amorphous Sb71Mg29 oxynitride with 40% N
functional: ML-r²SCAN
remark: a learned potential made the glass
formation energy: -1.34 eV atom⁻¹

Ga₃₅.₁Sr₁₀.₅O₃₇N₁₇.₄ glass
functional: ML-r²SCAN
remark: a learned potential made the glass
formation energy: -1.90 eV atom⁻¹

Si₁₉.₁Al₁₈.₃O₅₆.₃N₆.₃ glass
functional: ML-r²SCAN
remark: a learned potential made the glass
formation energy: -2.78 eV atom⁻¹

S-Se glass (8 at.% Se, balance S)
functional: ML-r2SCAN+D3
remark: a learned potential made the glass
formation energy: 0.00 eV atom⁻¹

Si₂₃.₇Al₁₃.₆Y₁.₆O₄₂.₈N₁₈.₃ glass
functional: ML-r²SCAN
remark: a learned potential made the glass
formation energy: -2.38 eV atom⁻¹

S-As-Te glass (28 at.% As and 13 at.% Te, balance S)
functional: ML-r2SCAN+D3
remark: a learned potential made the glass
formation energy: 0.00 eV atom⁻¹

Te-Sb-Ge-Ga glass (16 at.% Sb, 6 at.% Ge and 4 at.% Ga, balance Te)
functional: ML-r2SCAN+D3
remark: a learned potential made the glass
formation energy: 0.02 eV atom⁻¹

Se-Sb-Ge glass (18 at.% Sb and 15 at.% Ge, balance Se)
functional: ML-r2SCAN+D3
remark: a learned potential made the glass
formation energy: -0.16 eV atom⁻¹